Estimates for ideal, clean interfaces

ML-predicted r2SCAN+rVV10 run on Fm-3m Cu(100) on Fm-3m CaTe(100) (remark: this method failed a lab check: work of separation) finished: work of separation = 1.06 J/m²